Machine-learning estimates, not calculations

TiO₂ (titanium(IV) oxide) (space group I4₁/amd), Cr hopping between interstitial positions, anatase, q = +4
functional: ML-r2SCAN
migration barrier: 1.3 eV

ZnTe (zinc telluride) (space group F-43m), diffusion of the Ge(Zn)-V(Zn) complex, zinc-blende, q = 0
functional: ML-predicted HSE06
migration barrier: 1.75 eV